Estimates from a network trained on simulations for materials that may not exist (not calculations).

1. Ga₂PbCl₈ (space group C2/m): ML-r²SCAN+rVV10 hole mass 4.0 m_e
2. Zr2SnMo6O24 (space group Cm): ML-r2SCAN meta-GGA hole mass 11.4 m_e